# A fitted model's guesses for possibly hypothetical materials (not calculations)

We ran ML-r2SCAN on amorphous SiO2/HfO2 with an oxide layer of 50% Al and 50% Gd (remark: a learned potential made the glass; this method failed a lab check; the HfO2 is largely crystalline) and found that its ΔV<sub>th</sub> is -0.207 V.
We ran ML-r2SCAN with HSE06's shift on hafnium scandium silicon oxynitride glass (Sc/(Hf+Sc+Si) = 0.12, Si/(Hf+Sc+Si) = 0.09, N/(N+O) = 0.5) (remark: a learned potential made the glass; this method failed a lab check) and found that its estimated Tauc optical gap is 3.33 eV.